Estimates only: a machine-learned model predicted what each named method would give, and no value below is a calculation or measurement. Some random noise has been added.

ML-r2SCAN+rVV10 | the Cr(110)/Zr-ended SrZrO3(101) (orthorhombic perovskite structure) boundary decorated with a sheet density of 1.0e15 Ti atoms per cm² (remark: this method failed a lab check: a work of adhesion's change between two substrates) | relaxed adhesion energy (work per area to split the interface, minimized over which surface keeps the impurity) | about 2.3 J/m2
If you need the defect binding energy (pair and separate parts all uncharged, positive means bound) for a complex of the W_i defect and Sc at a site normally held by Ge at nearest-neighbour separation in SiGe, ordered as zinc blende (the real alloy is random), ML-HSE06 gives 1.6 eV.
For a system consisting of the 1NN complex of Na on the Si sublattice with F on the Ge sublattice in SiGe, the ML-HSE06 pair binding energy (neutral charge states, negative if unbound) is about 3.8 eV.
Question: For a substitutional Ge atom at the buried interface of Er2Pt-covered Si(001) (remark: an idealized interface), what is the interface segregation energy (lowest-energy interface site minus semiconductor bulk site) in ML-r2SCAN? Answer: -0.3 eV.
According to ML-r2SCAN, the segregation energy for Na at an interstitial site at an interface site in the V3Ge/SiGe(110) stack (remark: an idealized interface) equals -0.5 eV.
Checked the ML-HSE06 complex binding energy (sum of the two neutral formation energies minus that of the neutral pair) for interstitial Sc directly beside substitutional Te in diamond and got about 3.0 eV.
The ML-HSE06 prediction for the pair binding energy of As on the Sb sublattice next to a vacancy on the Sb sublattice in zinc-blende GaSb (remark: all defects neutral) is about 0.0 eV.
Modelling one Cl atom in an interstitial position at the junction of TaN and Ge(001) (remark: an idealized interface) with ML-r2SCAN, one finds that the segregation energy (dopant energy at the best interface site minus that inside the semiconductor) is -3.04 eV.
The ML-HSE06 binding energy (separated minus paired, all defects neutral) for Nb on the Si sublattice and a single H interstitial on neighbouring sites in SiGe, ordered as zinc blende (the real alloy is random) is about 1.6 eV.
Turning to a substitutional Zn atom sitting between the LaGe film and the Si(001) surface (remark: an idealized interface), the ML-r2SCAN solute segregation energy (energy with the dopant at its preferred interface site less that with it in the semiconductor) amounts to about -2.2 eV.
